Machine-learning estimates, not calculations

| Crystal | Method | Remark | Work of separation W_sep [J m-2] |
|---|---|---|---|
| tetragonal SnO2(110) with a rhombohedral LiPb(01-12) overlayer | ML-predicted r2SCAN+rVV10 | this method failed a lab check: work of separation | 1.57 |
| cubic KCl(100) with a tetragonal RuIn3(001) overlayer | ML-predicted r2SCAN+rVV10 | - | 0.3 |
| hexagonal AgAlO2(10-10) with a cubic Fe(110) overlayer | ML-predicted r2SCAN+rVV10 | this method failed a lab check: work of separation | 1.99 |
| Pnma Cr3C(001) on P63/mmc Sr(10-11) | ML-predicted r2SCAN+rVV10 | - | 2.41 |
| La(111) on TiO2(001) (anatase type) | ML-predicted r2SCAN+rVV10 | this method failed a lab check: a work of adhesion's change between two substrates | 2.14 |
| Ce(111) on N-terminated TaN(10−12) (tungsten carbide type) | ML-predicted r2SCAN+rVV10 | this method has passed no lab check, and failed one on pairs that react | 3.73 |
| Sr(001) on KMgF3(110) (cubic perovskite structure) | ML-predicted r2SCAN+rVV10 | this method failed a lab check: a work of adhesion's change between two substrates | 0.5 |
| hexagonal NiSb(10-10) with a tetragonal WSi2(101) overlayer | ML-predicted r2SCAN+rVV10 | - | 1.7 |
| cubic CuS2(100) with a cubic NiMnSb(110) overlayer | ML-predicted r2SCAN+rVV10 | - | 1.83 |
| trigonal HfTe2(0001) with a cubic Al(100) overlayer | ML-predicted r2SCAN+rVV10 | - | 0.41 |
| P6/mmm YCu5(10-10) on Cmcm VB(010) | ML-predicted r2SCAN+rVV10 | - | 3.8 |
| P6/mmm YB2(10-11) on Pm-3m LiTl(100) | ML-predicted r2SCAN+rVV10 | - | 1.68 |